Estimates from a network trained on simulations for possibly hypothetical materials (not first-principles results).

compound & symmetry & theory & static dielectric constant ε0 \\
\hline
BrCsO₆Sb₄ & P6/mmm, #191 & ML-r²SCAN & 14.5 \\
As₂BaSi₂ & P2/m, #10 & ML-r2SCAN and r2SCAN+rVV10 & 16.0 \\
Al₂BeN₄Si & I4̄2m, #121 & ML-r²SCAN & 8.4 \\
BiGd₇Nb₈O₃₂ & C2, #5 & ML-r²SCAN & 27.5 \\
O₅PdSe₂ & C2/c, #15 & ML-r2SCAN and r2SCAN+rVV10 & 7.0 \\
Ga₃N₄Y & Cm, #8 & ML-r2SCANh & 11.6 \\
O₆RaSrTi₂ & I4/mmm, #139 & ML-r²SCAN & 131 \\
PaNb7B8O32 & I-42m & ML-r²SCAN & 17.5 \\
CIn₄S₁₆Sc₂Sn₃ & P1, #1 & ML-r2SCAN and r2SCAN+rVV10 & 15.4 \\
Na₂NbO₆Ta & R3, #146 & ML-r²SCAN & 30.2 \\
gallium orthovanadate (GaVO₄) & C2/m, #12 & ML-r²SCAN & 25.5 \\
InSbSe₃ & Fdd2, #43 & ML-r2SCAN and r2SCAN+rVV10 & 32.1 \\
potassium metaperiodate (KIO₄) & Pnma, #62 & ML-r²SCAN & 6.09 \\
Ba₂CoInO₅ & P2₁, #4 & ML-r2SCAN+U and HSE06 & 17.2 \\
AgAsSe₂ & P1̄, #2 & ML-r2SCAN and r2SCAN+rVV10 & 14.7 \\
SrCu10O6 & Pnna & ML-r2SCAN+U and HSE06 & 9.3 \\
B₁₅C₃LiMgN₁₂ & R3̄, #148 & ML-r²SCAN & 7.4 \\
dipotassium dimolybdate (K₂Mo₂O₇) & C2/m, #12 & ML-HSE & 6.40 \\
potassium lithium molybdate (KLiMoO₄) & Cc, #9 & ML-r²SCAN & 5.56 \\
cooperite (platinous sulfide) & - & ML-r²SCAN & 13.9 \\
disodium tin trioxide (Na₂SnO₃) & Cmc2₁, #36 & ML-r²SCAN & 6.11 \\
F₃H₃InN & I4₁, #80 & ML-r2SCANh & 6.32 \\
Bi₂O₃₀Pb₃Sr₃V₈ & P1, #1 & ML-r2SCAN+U and HSE06 & 22.5 \\
Be₃MgSe₄ & I4̄2m, #121 & ML-r²SCAN & 7.7 \\